Machine-learning estimates, not calculations

Q: What does ML-estimated HSE give for Ga on Zn's site next to K on Zn's site in wurtzite ZnO (P63mc)?
A: The binding energy of the complex (energy cost of separating the pair) for Ga_Zn^{+} + K_Zn^{-} ⇌ (Ga_Zn-K_Zn)^{0} is 0.57 eV.